Surrogate-model predictions

| crystal | theory | remark | interfacial work of separation [J m⁻²] |
|---|---|---|---|
| PtSi(100) [Pnma]/ThNi₂(0001) [P6/mmm] | ML-r2SCAN+rVV10 | - | 4.09 |
| Fm-3m LaSb(100) on Im-3m Ta(100) | ML-r2SCAN+rVV10 | - | 2.53 |
| WC(112̄0) [P6̄m2]/Hf₃Al₃C₅(0001) [P6₃/mmc] | ML-r2SCAN+rVV10 | - | 3.87 |
| P4/mmm FePt(001) on Fd-3m YNi2(111) | ML-r2SCAN+rVV10 | - | 3.52 |
| Sb₂Te(0001) [P3̄m1]/SnTe(100) [Fm3̄m] | ML-r2SCAN+rVV10 | this method failed a lab check: work of separation | 0.37 |
| SrPd₂(110) [Fd3̄m]/W₅Si₃(110) [I4/mcm] | ML-r2SCAN+rVV10 | - | 3.06 |
| SiO₂(011̄1) [P3₂21]/CdS(110) [F4̄3m] | ML-r2SCAN+rVV10 | - | 0.67 |
| Cmcm FeAl6(001) on I41/a CaZnF4(112) | ML-r2SCAN+rVV10 | this method failed a lab check: work of separation | 1.23 |
| Fm-3m LaTe(100) on P42/mnm SnO2(110) | ML-r2SCAN+rVV10 | this method failed a lab check: work of separation | 2.28 |
| NbAs₂(201̄) [C2/m]/NbRh₃(100) [Pm3̄m] | ML-r2SCAN+rVV10 | - | 3.58 |
| Sb(0001)–LaB₆(111) interface | ML-r2SCAN+rVV10 | this method has passed no lab check, and failed one on pairs that react | 0.54 |
| F-43m TiNiSn(100) on P63/mmc InGaO3(11-20) | ML-r2SCAN+rVV10 | - | 2.35 |
| Ti₂O(0001) [P3̄m1]/VN(100) [Fm3̄m] | ML-r2SCAN+rVV10 | - | 4.31 |
| LiTl(100) [Pm3̄m]/Si₃Ge(110) [P4̄m2] [diamond structure (100)] | ML-r2SCAN+rVV10 | this method failed a lab check: work of separation | 1.65 |
| Im-3m V(110) on Cmc21 K2S3(110) | ML-r2SCAN+rVV10 | this method failed a lab check: work of separation | 2.17 |
| Rh(100) [Fm3̄m]/SiGe(110) [F4̄3m] | ML-r2SCAN+rVV10 | this method failed a lab check: work of separation | 4.88 |
| TaB₂(0001) [P6/mmm]/Ta₂N(112̄1̄) [P3̄1m] | ML-r2SCAN+rVV10 | - | 5.33 |
| Cu(110) [Fm3̄m]/TaP(001) [I4₁md] | ML-r2SCAN+rVV10 | - | 4.02 |
| Zn(0001) [P6₃/mmc]/W(100) [Im3̄m] | ML-r2SCAN+rVV10 | - | 3.55 |
| NiS(022̄1) [R3m]/TiSi₂(010) [Cmcm] | ML-r2SCAN+rVV10 | - | 3.12 |
| I4/mcm W2B(101) on C2/m TaAs2(20-1) | ML-r2SCAN+rVV10 | - | 3.35 |
| SiC(100) [F4̄3m]/NbRuSb(100) [F4̄3m] | ML-r2SCAN+rVV10 | - | 4.29 |
| Cr(100) [Im3̄m]/Mg₂NF(001) [I4₁/amd] | ML-r2SCAN+rVV10 | this method failed a lab check: work of separation | 2.17 |
| P-6m2 ZrTe(10-11) on Cmce Ga(001) | ML-r2SCAN+rVV10 | - | 1.87 |
| CuAu(110) [P4/mmm]/CuInO₂(011̄2) [R3̄m] | ML-r2SCAN+rVV10 | this method failed a lab check: work of separation | 1.4 |
| Fm-3m NdSe(100) on P63/mmc MoTe2(0001) | ML-r2SCAN+rVV10 | this method failed a lab check: work of separation | 0.63 |
| TiTc(110) [Pm3̄m]/Zn₂V₂O₇(021) [C2/m] | ML-r2SCAN+rVV10 | this method failed a lab check: work of separation | 2.68 |
| CrN(100) [Fm3̄m]/SrN₆(001) [Fddd] | ML-r2SCAN+rVV10 | - | 0.82 |
| ScGe₂(010) [Cmcm]/Mo₃Ga(100) [Pm3̄n] | ML-r2SCAN+rVV10 | - | 3.78 |
| Im-3m Mo(110) on P-3m1 Ni2In3(10-10) | ML-r2SCAN+rVV10 | - | 3.39 |
| PdAs₂(100) [Pa3̄]/SnO(001) [P4/nmm] | ML-r2SCAN+rVV10 | this method failed a lab check: work of separation | 0.65 |
| Nb₅Se₄(110) [I4/m]/ZrGeO₄(001) [I4₁/a] | ML-r2SCAN+rVV10 | this method failed a lab check: work of separation | 0.94 |